Machine-learning estimates, not calculations

Calculations on the Ta interstitial in the +2 charge state in SiC (4H) with ML-predicted HSE06 yield a diffusion barrier of 2.27 eV.